These calculated values have been blurred a little, so none is exact

approximate HSE06 run on bulk 2H-WS2, Nb on W's site next to a vacancy of W (remark: Nb_W–v_W(-3) may not be converged) finished: -2/-3 level, VBM-referenced = 1.49 eV
approximate HSE06 run on α-GaN, extra, interstitial N atom beside As at a N site (remark: As_N–N_i(-1) is lower with its parts further apart) finished: binding energy evaluated at the conduction band's bottom = -0.06 eV
approximate HSE06 run on InGaZnO4 (P2/m), magnesium replacing a zinc atom next to the zinc vacancy, an ordered alloy (remark: the host may rearrange around Mg_Zn–v_Zn(+1); a lower state of Mg_Zn–v_Zn(+1) may be missing; the host may rearrange around v_Zn(+1); a lower state of v_Zn(+1) may be missing) finished: stabilization energy of the pair in Mg_Zn(0) + v_Zn(+1) → Mg_Zn–v_Zn(+1) = 0.35 eV
approximate HSE06 run on w-AlN, Hf_Al-Mg_Al pair finished: binding energy (positive if they attract) (Hf_Al(0) + Mg_Al(-1) → Hf_Al–Mg_Al(-1)) = -0.16 eV